Calculated results with some random noise added

## AlN (aluminium nitride), S hopping between interstitial positions, net charge 0
approximate r2SCAN results
migration energy (Em) for three-dimensional transport: 1.05 eV

## WS2 (tungsten(IV) sulfide) in P63/mmc, As hopping between interstitial positions, bulk 2H, singly negative
approximate r2SCAN results
remark: In r2SCAN a form with the displaced host atom further from the guest, or the host further rearranged, lies up to 0.3 eV below the lowest compact form
migration barrier in the (0 0 1) plane: 0.46 eV

## TiO2 (titanium(IV) oxide) in I41/amd, Ti-vacancy-assisted migration of Ti-site Sn, anatase, net charge -4
approximate HSE06 results
remark: The r2SCAN search in 96 sites also met a path whose top is at only about 2.1 eV
migration energy (Em) for three-dimensional transport: 2.4 eV

## Y2O3 (yttrium sesquioxide) in Ia-3, B hopping between interstitial positions, bixbyite, triply positive
approximate HSE06 results
migration energy (Em) for three-dimensional transport: 1.83 eV

## SrTiO3 in I4/mcm, Zr migration by the interstitial mechanism, tetragonal, charge +4
approximate HSE06 results
migration energy (Em) for three-dimensional transport: 3.04 eV

## BN (boron nitride) in P63/mmc, N-vacancy-assisted migration of N-site C, hexagonal, net charge 0
approximate HSE06 results
migration energy (Em) for three-dimensional transport: 6.19 eV

## C (carbon) in Fd-3m, Ag hopping between interstitial positions, diamond-cubic, singly positive
approximate HSE06 results
migration energy (Em) for three-dimensional transport: 3.78 eV

## GaP (gallium monophosphide), Hf hopping between interstitial positions, net charge 0, unpaired electrons: 2
approximate HSE06 results
migration energy (Em) for three-dimensional transport: 1.09 eV

## SnO (tin(II) oxide) in P4/nmm, Ge hopping between interstitial positions, tetragonal, net charge 0
approximate r2SCAN results
migration barrier in the (0 0 1) plane: 0.61 eV